Machine-learning estimates, not calculations

| formula | method | remark | result |
|---|---|---|---|
| zinc(0001) (P6₃/mmc)/bismuth ruthenate (111) (Fd-3m) interface | ML-predicted r2SCAN+rVV10 | - | interface separation energy 1.33 J m-2 |
| zirconium monosulfide (001) (P4/nmm)/zirconium monosilicide (010) (Cmcm) interface | ML-predicted r2SCAN+rVV10 | - | interface separation energy 1.86 J m-2 |
| Mo₂GaC(0001) (P6₃/mmc)/tantalum nitride (100) (Fm-3m) interface | ML-predicted r2SCAN+rVV10 | - | interface separation energy 4.19 J m-2 |
| InGaO₃(0001) (P6₃/mmc)/antimony telluride (0001) (R-3m) interface | ML-predicted r2SCAN+rVV10 | - | interface separation energy 0.31 J m-2 |
| nickel(110) (Fm-3m)/disilicon dinitride oxide (100) (Cmc2₁) interface | ML-predicted r2SCAN+rVV10 | this method failed a lab check: work of separation | interface separation energy 2.39 J m-2 |
| trinickel phosphide (101) (I-4)/PtCoO₂(01-12) (R-3m) interface | ML-predicted r2SCAN+rVV10 | - | interface separation energy 2.1 J m-2 |
| palladium(001) on Si-terminated X1 oxyorthosilicate-structured lanthanum oxyorthosilicate (010) | ML-predicted r2SCAN+rVV10 | this method failed a lab check: a work of adhesion's change between two substrates | work of interfacial separation per unit area 0.98 J m-2 |
| hafnium diboride (10-11) (P6/mmm)/scandium diboride (10-11) (P6/mmm) interface | ML-predicted r2SCAN+rVV10 | - | interface separation energy 6.09 J m-2 |
| NbPd₃(112) (I4/mmm)/platinum(111) (Fm-3m) interface | ML-predicted r2SCAN+rVV10 | - | interface separation energy 4.9 J m-2 |
| P63/mmc Lu(10-11) on P4/mcc NbTe4(100) | ML-predicted r2SCAN+rVV10 | - | interface separation energy 2.48 J m-2 |
| yttrium orthoaluminate (001) (Pnma)/neodymium aluminate (11-20) (R-3c) interface | ML-predicted r2SCAN+rVV10 | - | interface separation energy 3.41 J m-2 |
| titanium trialuminide (001) (I4/mmm)/copper tantalum selenide (110) (P-43m) interface | ML-predicted r2SCAN+rVV10 | this method failed a lab check: work of separation | interface separation energy 1.49 J m-2 |
| Ru₇B₃(10-10) (P6₃mc)/barium disilicate (100) (Pnma) interface | ML-predicted r2SCAN+rVV10 | this method failed a lab check: work of separation | interface separation energy 1.31 J m-2 |
| iridium monosilicide (011) (Pnma)/YCu₅(0001) (P6/mmm) interface | ML-predicted r2SCAN+rVV10 | - | interface separation energy 3.39 J m-2 |
| Sr₃SnO(110) (Pm-3m)/Nb₂AlC(0001) (P6₃/mmc) interface | ML-predicted r2SCAN+rVV10 | - | interface separation energy 1.44 J m-2 |
| Pnnm CuSe2(101) on Pbcn Rh2S3(100) | ML-predicted r2SCAN+rVV10 | this method failed a lab check: work of separation | interface separation energy 1.31 J m-2 |
| palladium silicide (10-10) (P-62m)/HfRu(100) (Pm-3m) interface | ML-predicted r2SCAN+rVV10 | - | interface separation energy 4.47 J m-2 |
| LaCuO₂(01-12) (R-3m)/CaAgAs(10-10) (P-62m) interface | ML-predicted r2SCAN+rVV10 | - | interface separation energy 1.09 J m-2 |
| P63/mmc Co(0001) on I4/mmm TiGa3(101) | ML-predicted r2SCAN+rVV10 | - | interface separation energy 3.51 J m-2 |
| P21/c As2Se3(010) on R-3m RbErS2(10-14) | ML-predicted r2SCAN+rVV10 | - | interface separation energy 0.34 J m-2 |
| Fm-3m Cu(110) on Pnma Ni2Si(100) | ML-predicted r2SCAN+rVV10 | - | interface separation energy 3.97 J m-2 |
| ruthenium aluminide (110) (Pm-3m)/Ta₆S(100) (C2/c) interface | ML-predicted r2SCAN+rVV10 | - | interface separation energy 4.03 J m-2 |
| I4/m Hf5Te4(110) on Pnnm OsAs2(010) | ML-predicted r2SCAN+rVV10 | this method failed a lab check: work of separation | interface separation energy 1.24 J m-2 |
| Pm-3n Nb3Ge(100) on P-31c Ti3O(10-11) | ML-predicted r2SCAN+rVV10 | - | interface separation energy 4.2 J m-2 |
| dicobalt silicide (001) (Pnma)/Cu₂SnTe₃(101) (Imm2) interface | ML-predicted r2SCAN+rVV10 | - | interface separation energy 2.13 J m-2 |
| ZrMo₂(100) (Fd-3m)/Ru₂Si(001) (Pnma) interface | ML-predicted r2SCAN+rVV10 | - | interface separation energy 4.93 J m-2 |
| lanthanum oxysulfide (0001) (P-3m1)/SrMg₂N₂(0001) (P-3m1) interface | ML-predicted r2SCAN+rVV10 | - | interface separation energy 0.86 J m-2 |
| aluminum(111) (Fm-3m)/Cu₆Sn₅(100) (C2/c) interface | ML-predicted r2SCAN+rVV10 | - | interface separation energy 1.61 J m-2 |
| nickel disilicide (111) (Fm-3m)/calcium iodide (0001) (P-3m1) interface | ML-predicted r2SCAN+rVV10 | this method failed a lab check: work of separation | interface separation energy 0.27 J m-2 |
| ditantalum nitride (0001) (P-31m)/ditellurium pentoxide (100) (P2₁) interface | ML-predicted r2SCAN+rVV10 | this method failed a lab check: work of separation | interface separation energy 5.05 J m-2 |
| Ba₃GeO(010) (Pnma)/cesium zirconium chloride (100) (Fm-3m) interface | ML-predicted r2SCAN+rVV10 | - | interface separation energy 0.66 J m-2 |
| P63/mmc V2GaC(0001) on P6/mmm ThIr5(10-10) | ML-predicted r2SCAN+rVV10 | - | interface separation energy 5.62 J m-2 |